Surrogate-model predictions

Calculations on a cubic TaC(100)/rhombohedral CuInO2(01-12) junction with ML-estimated r2SCAN+rVV10 (remark: this method failed a lab check: work of separation) yield an interface separation energy of 2.02 J m-2. Calculations on Fm-3m La(110) on Im-3m Li(110) with ML-estimated r2SCAN+rVV10 yield an interface separation energy of 1.15 J m-2. With ML-estimated r2SCAN+rVV10, we obtain for a rhombohedral BaTiO3(11-20)/tetragonal Cu2S(101) junction an interface separation energy of 0.66 J m-2. With ML-estimated r2SCAN+rVV10, we obtain for an AlB2-type ThNi2(10-10)/rhombohedral HgIn(10-14) junction an interface separation energy of 3.22 J m-2. With ML-estimated r2SCAN+rVV10, we obtain for an orthorhombic Sr2PdO3(001)/tetragonal Bi2O2Se(103) junction an interface separation energy of 0.64 J m-2. With ML-estimated r2SCAN+rVV10, we obtain for a cubic GaP(100)/perovskite YScO3(100) junction an interface separation energy of 1.13 J m-2. Calculations on R3m BaTiO3(11-20) on I-42d ZnSnP2(110) with ML-estimated r2SCAN+rVV10 yield an interface separation energy of 1.16 J m-2. With ML-estimated r2SCAN+rVV10, we obtain for a tetragonal Zr5Te4(100)/cubic antiperovskite Ca3PN(110) junction (remark: this method failed a lab check: work of separation) an interface separation energy of 0.42 J m-2. With ML-estimated r2SCAN+rVV10, we obtain for Cmcm NbB(010) on R-3 ZnPdF6(01-12) (remark: this method failed a lab check: work of separation) an interface separation energy of 5.92 J m-2. With ML-estimated r2SCAN+rVV10, we obtain for P21/c La2SiO5(100) on Cmc21 Sr2Nb2O7(010) an interface separation energy of 0.86 J m-2. With ML-estimated r2SCAN+rVV10, we obtain for P63mc MoN(10-10) on P4/mmm CuAu(110) an interface separation energy of 2.63 J m-2. Calculations on a L21 Co2FeAl(100)/cubic CdTe(100) junction with ML-estimated r2SCAN+rVV10 (remark: this method failed a lab check: work of separation) yield an interface separation energy of 2 J m-2. With ML-estimated r2SCAN+rVV10, we obtain for Pb(001) on NbB(010) (CrB structure) (remark: this method has passed no lab check, and failed one on pairs that react) a work of interfacial separation per unit area of 2.16 J m-2. With ML-estimated r2SCAN+rVV10, we obtain for P42/mnm IrO2(100) on I4/mmm TaNi2(112) an interface separation energy of 4.9 J m-2. With ML-estimated r2SCAN+rVV10, we obtain for Cd(0001) on IrO2(101) (remark: this method has passed no lab check, and failed one on pairs that react) a work of interfacial separation per unit area of 1.7 J m-2. With ML-estimated r2SCAN+rVV10, we obtain for a cubic SrTl(111)/L12 CuAu3(110) junction an interface separation energy of 2.48 J m-2. With ML-estimated r2SCAN+rVV10, we obtain for a trigonal SiTe2(0001)/orthorhombic PdSi(111) junction an interface separation energy of 1.19 J m-2. With ML-estimated r2SCAN+rVV10, we obtain for a Heusler Co2MnGe(100)/hexagonal NbN(10-12) junction an interface separation energy of 4.55 J m-2. With ML-estimated r2SCAN+rVV10, we obtain for a cubic LaSe(100)/C49 ZrSi2(021) junction an interface separation energy of 1.53 J m-2. Calculations on a tetragonal TaO2(110)/fcc Co(100) junction with ML-estimated r2SCAN+rVV10 yield an interface separation energy of 1.98 J m-2. With ML-estimated r2SCAN+rVV10, we obtain for a bcc Li(100)/hexagonal Pt2Ge(10-10) junction an interface separation energy of 2.78 J m-2. With ML-estimated r2SCAN+rVV10, we obtain for Fm-3m CoSi2(110) on P4/mmm MnIr(112) an interface separation energy of 4.26 J m-2. With ML-estimated r2SCAN+rVV10, we obtain for an orthorhombic Mo2C(010)/cubic Ge(111) junction (remark: this method failed a lab check: work of separation) an interface separation energy of 2.84 J m-2. With ML-estimated r2SCAN+rVV10, we obtain for a monoclinic Ta6S(001)/orthorhombic Pd3S(001) junction an interface separation energy of 4.65 J m-2.